Surrogate-model predictions for real and hypothetical materials (not calculations):

[ML-HSE06] orthorhombic AsHfO₆Y (space group Pna2₁) (remark: without LO-TO splitting): ω_max(Γ) = 811 cm^-1
[ML-r2SCAN] PbIn2O4 (space group Fd-3m): enthalpy of formation = -1.6 eV/atom
[ML-r2SCAN] monoclinic CeK₂O₁₅Si₆ (space group C2/c): bulk modulus K = 53 GPa
[ML-r2SCAN+D3] a-Ge₃₈Mg₇Sb₉Se₄₆ (remark: a learned potential made the glass): estimated band gap (tail states excluded) = 1.5 eV
[ML-r2SCAN+rVV10] bilayer NbOsO4 (remark: this method failed a lab check): work of separation W_sep = 0.45 J m⁻²
[ML-r2SCAN] monoclinic CdNb₈O₂₄Sn₃ (space group C2): modulus of rigidity (G) = 55 GPa
[ML-r2SCAN with HSE06's shift] amorphous Al58W42 oxide (remark: a learned potential made the glass; this method failed a lab check): estimated optical band gap (Tauc) = 4.3 eV
[ML-r2SCAN+rVV10] orthorhombic Cl₁₈Cs₃RuTl (space group Pmmn): hole effective mass m_p* = 10 m_0
[ML-r2SCAN+rVV10] monoclinic BiO₄Te (space group Cc): enthalpy of formation = -1.3 eV/atom
[ML-r2SCAN] TiCu2Al on Ge(110): specific interfacial energy = 0.9 J m⁻²
[ML-r2SCAN, quasi-harmonic to first order] cubic CrGa₂Ta (space group Fm3̄m): average linear CTE at 300 K (r2SCAN) = 13 ppm/°C
[ML-HSE06 with spin–orbit coupling] Al0.375Ga0.625Sb/In0.1875Al0.375Ga0.4375As on InP(001) (remark: this method failed a lab check): conduction band offset of In₀.₁₈₇₅Al₀.₃₇₅Ga₀.₄₃₇₅As with respect to Al₀.₃₇₅Ga₀.₆₂₅Sb = -0.4 eV
[ML-r2SCAN+rVV10] GaSe(0001) [P6₃/mmc]/orthorhombic InI(010) interface (remark: this method failed a lab check): W_sep = 0.2 J m⁻²
[ML-HSE06] monoclinic Ba₂CoP₂S₅ (space group P2₁/c): estimated VBM–CBM gap = 2.5 eV
[ML-r2SCAN with HSE06 band edges] monoclinic ordered CuGa₀.₅Al₀.₅SeS (space group C2), nitrogen substitutional on selenium (NSe) (remark: further charges may be stable): (1-/0) charge transition level above the VBM = 0.4 eV
[ML-r2SCAN+rVV10] (100)-oriented orthorhombic O₄PbSe surface (space group Pnma), from the bulk band edges: VBM depth below vacuum = 7.2 eV